These calculated values have been blurred a little, so none is exact

[approximate DFT-HSE06] m-HfO2, La(Hf)–Si(Hf) (remark: the host may rearrange around La_Hf–Si_Hf(+2); the host may rearrange around La_Hf(+1)): Eb ((La(Hf)-Si(Hf)) (q = +2) from La(Hf) (q = +1) + Si(Hf) (q = +1), positive = bound) = 0.88 eV